Surrogate-model predictions

compound; functional; remark; interfacial work of separation [J m⁻²]
fcc Co(110) deposited on AuSn(10-11); ML-r2SCAN+rVV10; -; 3.02
Pnma CoB(110) on Immm Li2PdO2(001); ML-r2SCAN+rVV10; this method failed a lab check: work of separation; 1.67
MoN(11-20) deposited on YTaO4(001); ML-r2SCAN+rVV10; this method failed a lab check: work of separation; 2.75
RuB2(001) deposited on Nb3Te(111); ML-r2SCAN+rVV10; -; 4.4
Sb2Te(0001) deposited on Pt2B(0001); ML-r2SCAN+rVV10; -; 1.82
Be(0001) in contact with MgTiO3(0001); ML-r2SCAN+rVV10; this method failed a lab check: a work of adhesion's change between two substrates; 0.59
Fm-3m TaC(100) on Pnma Ru2Si(010); ML-r2SCAN+rVV10; -; 3.03
Pt(110) deposited on YMg(100); ML-r2SCAN+rVV10; -; 5.49
Ba2Nb5O9(001) deposited on Pt(100); ML-r2SCAN+rVV10; -; 2.24
hexagonal NbN(10-11) deposited on Hf(10-10); ML-r2SCAN+rVV10; -; 4.03
Ti5Se4(100) deposited on Sr3SiO(100); ML-r2SCAN+rVV10; this method failed a lab check: work of separation; 0.65
P63/mmc Re(0001) on P3221 SiO2(10-11); ML-r2SCAN+rVV10; this method failed a lab check: work of separation; 2.52